Properties predicted by machine learning for materials that may not exist

With ML-r2SCAN with HSE06's shift, we obtain for amorphous B<sub>2</sub>O<sub>3</sub>-ZnO-Al<sub>2</sub>O<sub>3</sub>-CaO (30.2 mol% ZnO, 25.9 mol% CaO and 12.9 mol% Al<sub>2</sub>O<sub>3</sub>, balance B<sub>2</sub>O<sub>3</sub>) (remark: a learned potential made the glass; this method failed a lab check) an estimated Tauc gap energy E<sub>T</sub> of 5.05 eV.